Output of a DFT surrogate for possibly hypothetical materials:

Within ML-DFT-r2SCAN, Rh5 Sn1 Zn2 [R3m] is found to have a formation energy of -0.31 eV/atom.
Within ML-DFT-r2SCAN, La8 Si11 [Imm2] is found to have a bulk modulus of 75 GPa.
Within ML-DFT-r2SCAN, Hf1 O8 Tm4 [Cmcm] is found to have a formation energy of -3.86 eV/atom.
Ir1 Mg1 O6 Y2 [P1] was studied in ML-DFT-HSE06, where its estimated band gap equals 1.57 eV.
Within ML-HSE06+SOC, Si0.0625Ge0.90625Sn0.03125/Ge0.96875Si0.03125 (substrate: Si0.5625Ge0.4375(001)) (remark: this method failed a lab check) is found to have an electron barrier from the first layer into the second of 0.03 eV.
Within ML-r2SCAN+rVV10, Pd1 S6 Tl2 V2 [R32] is found to have a formation energy of -0.75 eV/atom.
Within ML-DFT-r2SCAN, Ga1 Pd5 Pt5 Y2 [Pm] is found to have a plasma frequency of 3.57 eV.
The O(P) defect in γ-MnP4 was studied in ML-r2SCAN with HSE06 band edges (remark: further charges may be stable), where its transition level above valence band (0/-1) equals 1.25 eV.